Estimates for ideal, clean interfaces

Task: estimate the estimated r2SCAN+rVV10 result for cubic LuMg(111) deposited on hexagonal Tc(10-10).
Answer: ideal work of separation 3.98 J m⁻²

Q: What does estimated r2SCAN+rVV10 give for CsCl-type TbZn(100) deposited on tetragonal Hf5Te4(110)?
A: The ideal work of separation is 1.92 J m⁻².

Q: What does estimated r2SCAN+rVV10 give for cubic PtSn2(111) deposited on rhombohedral YOF(0001) (remark: this method failed a lab check: work of separation)?
A: The ideal work of separation is 0.28 J m⁻².

Q: What does estimated r2SCAN+rVV10 give for monoclinic TiS3(101) deposited on cubic SrO(100)?
A: The ideal work of separation is 0.46 J m⁻².